Machine-learning estimates, not calculations

compound; functional; remark; work of separation (WoS) [J m-2]
PtIn₂ (110)/V₃S (100) junction; ML-predicted r²SCAN+rVV10; -; 2.41
P4/mmm MnIr(110) on Im-3m K(100); ML-predicted r²SCAN+rVV10; -; 1.3
Gd₂BiO₂ (001)/Ca₄Al₆O₁₃ (100) junction; ML-predicted r²SCAN+rVV10; this method failed a lab check: work of separation; 1.91
Au₂O₃ (110)/BiI₃ (011̄2) junction; ML-predicted r²SCAN+rVV10; -; 1.2
VRh₃ (111)/BeO (0001)B junction; ML-predicted r²SCAN+rVV10; this method failed a lab check: work of separation; 1.77
I4/mcm Fe2B(001) on Fm-3m ScN(100); ML-predicted r²SCAN+rVV10; this method failed a lab check: work of separation; 1.93
PtCoO₂ (0001)/CaZn₂As₂ (101̄1) junction; ML-predicted r²SCAN+rVV10; this method failed a lab check: work of separation; 3.06
Mo (100)/NbRh₃ (100) junction; ML-predicted r²SCAN+rVV10; -; 5.01